{"formula": "SrMnAs2O8", "sg": "P-3", "xc": "ML-r2SCAN+U", "vibrational free energy F_vib at T = 1000 K [meV atom⁻¹]": -210}
{"formula": "ZnAu6Y2", "sg": "P-3m1", "xc": "ML-r2SCAN", "imaginary part of the dielectric constant due to interband transitions at 1.25 eV": 33}
{"formula": "K4Rb9Cu2Bi3Sb2", "sg": "P21", "xc": "ML-r2SCAN+rVV10", "predicted lowest direct bandgap [eV]": 1.0}
{"formula": "HfNiSn", "sg": "F-43m", "xc": "ML-DD-r2SCANH with spin-orbit coupling", "DD-r2SCANH minimum direct gap minus fundamental gap [eV]": 0.87}
{"formula": "Be5V", "sg": "P321", "xc": "ML-r2SCAN", "widest phononic band gap [cm-1]": 37}
{"formula": "VInSe4", "sg": "Cmc21", "xc": "ML-r2SCAN+rVV10 and r2SCAN", "maximum harvesting FOM (e31,f)²/(ε_0ε_r) [GPa]": 1.1}
{"formula": "ErTa4B6", "sg": "Cmmm", "xc": "ML-r2SCAN", "unscreened intraband plasma energy [eV]": 3.7}
{"formula": "V2SrBaO7", "sg": "Cc", "case": "for T = 300 K", "xc": "ML-r2SCAN", "50% thermal conductivity accumulation frequency [cm-1]": 46}
{"formula": "junction between GaN and In0.0625Al0.6875Ga0.25N, pseudomorphic on In0.0625Ga0.9375N(0001)", "xc": "ML-HSE06 with spin–orbit coupling", "predicted energy gap of the second layer [eV]": 4.1}
{"formula": "Rh7Ir8Ni4Sc28Mg", "sg": "I-4m2", "xc": "ML-r2SCAN", "worst-axis ρ0λ [×10⁻¹⁶ Ω m²]": 39}
{"formula": "Tc2Mn2O3", "sg": "C2/m", "xc": "ML-r2SCAN", "volumetric mass density [g/cm³]": 7.2}
{"formula": "BiCoLaSi", "sg": "Cmcm", "xc": "ML-r2SCAN", "550 nm reflectance [%]": 46}
{"formula": "Co2BaGe2O8", "sg": "P-1", "xc": "ML-r2SCAN+U", "c-axis hole effective mass [m_e]": 9}
{"formula": "LaBi(100) (Fm-3m)/Ni3P(110) (I-4)", "xc": "ML-r2SCAN+rVV10", "shortest distance across the interface [Å]": 2.6}
{"formula": "Pd3VSr2Sb4", "sg": "P-4m2", "xc": "ML-r2SCAN", "formation energy with SOC [eV per atom]": -0.7}
{"formula": "GaVCuC", "sg": "P-3m1", "xc": "ML-r2SCAN", "650 nm reflectance [%]": 53}
{"formula": "AlAg3Sc4", "sg": "P4/mmm", "xc": "ML-r2SCAN", "imaginary part of the dielectric constant due to interband transitions at 1.5 eV": 15}
{"formula": "ScOCl", "sg": "Pmmn", "case": "for T = 300 K", "xc": "ML-r2SCAN+rVV10", "heat-capacity-weighted mean anharmonic linewidth relative to frequency (%)": 2.1}
{"formula": "MoCrNbTa", "sg": "P-4m2", "xc": "ML-r2SCAN", "predicted Eg^SOC [eV]": 0.0}
{"formula": "AuPd20Fe3Zr4", "sg": "P-4m2", "xc": "ML-r2SCAN", "root mean square (RMS) electron velocity on the Fermi surface [×10⁵ m/s]": 4.2}
{"formula": "SnMgLi2Se4", "sg": "I-4", "xc": "ML-r2SCAN+rVV10 and r2SCAN", "stabilisation energy of the electron polaron [meV]": 31}
{"formula": "Li4AlSi9Pd3W20", "sg": "I422", "xc": "ML-r2SCAN", "luminous transmittance of a 10 nm thick film [%]": 19}
{"formula": "amorphous ZrO2–La2O3–Al2O3–SiO2 (42.9 mol% ZrO2, 16.9 mol% La2O3, 13 mol% Al2O3, 27.3 mol% SiO2)", "xc": "ML-r2SCAN+rVV10", "remark": "a learned potential made the glass", "average coordination number of the cations": 5.7}
{"formula": "PbSn3NaK3I12", "sg": "P-1", "xc": "ML-r2SCAN+rVV10", "electron m* (∥ c) [m_e]": 1.1}